Estimated by a model fitted to DFT

formula	space group	system	theory	binding energy (B_Zr⁰ + Oᵢ²⁺ → (B_Zr-Oᵢ)²⁺, energy released on pairing) [eV]
monoclinic ZrO₂	P2₁/c	Oᵢ–B_Zr center	estimated hybrid DFT (HSE06)	1.43